# ML estimates for possibly hypothetical materials (not simulated directly)

a-TaAlSiOxNy (Ta:Al:Si = 43:31:26, O:N = 80:20); an ML model of a learned potential; density: 5.09 g/cm^3
Im-3m Fe(110) on Fm-3m K2Pt(111); ML-r2SCAN+rVV10 (remark: this method failed a lab check); work of separation: 1.20 J m-2
interface between a-La0.8Sc0.2O1.09N0.27 and 4H-SiC; ML-r2SCAN with hybrid band edges (remark: a learned potential made the glass; this method failed a lab check); electron injection barrier: -0.09 eV
a-Ge25S30Se37Te8; ML-r2SCAN with HSE06's shift (remark: a learned potential made the glass; this method failed a lab check); predicted Tauc gap energy E_T: 1.72 eV
weberite-type O7Sm3Ta [No. 20], (0 1 0)-oriented surface, from the bulk band edges; ML-r2SCAN meta-GGA (remark: 4f levels left out); ionization potential: 5.69 eV
TiIr3 on ZnO(0001); ML-r2SCAN with HSE06 band edges (remark: this method failed a lab check); n-type SBH: -0.64 eV
BaCaN2Rh2 [No. 115], neutral missing Ca atom (VCa), calcium-rich environment; ML-r2SCAN meta-GGA; E_form: 3.93 eV
In4CO [Imma], (110) surface; ML-r2SCAN meta-GGA; work function Φ: 3.99 eV
BiH2Sr2 [No. 139], (1 0 0)-oriented surface; ML-r2SCAN+rVV10; work function Φ: 2.84 eV
barium metaantimonate (BaSb2O6) [No. 162], substitutional W impurity at the Sb site (WSb); ML-DD-RSH-CAM (remark: further charges may be stable); ε(+/0) − E_v: 4.82 eV
Sb(0001)/MoSi-ended Mo5Si3(110) stack; ML-r2SCAN+rVV10 (remark: this method failed a lab check); work of separation: 1.76 J m-2
Ru(10-11)/1L-PtS2; ML-r2SCAN+rVV10; unrelaxed W_sep: 2.52 J m-2